Machine-learning estimates (not simulated directly):

Calculations on HfMgSc6N6 in C2/m with ML-r2SCAN meta-GGA yield a room-temperature resistivity of 26.6 μΩ-cm.
Calculations on LaAu in Pm-3m with ML-r2SCAN meta-GGA yield a room-temperature resistivity of 37.7 μΩ-cm.